At the ML-DFT-r2SCAN level, CuCoCr₄S₈ [F4̄3m, cubic] shows a log moment slope with log volume of 0.65.
According to ML-DFT-r2SCAN, Ta₂V₄Si₁₂Sn₃Ge₂ [P4̄2m, tetragonal] has a log moment slope with log volume of 6.68.
According to ML-DFT-r2SCAN, Ac₂Sc₆NiO₁₅ [C2, monoclinic] has a log moment slope with log volume of 0.55.
According to ML-r²SCAN+U, La9Y4Mg6Cu4O31 [Cm] has a log moment slope with log volume of 0.36.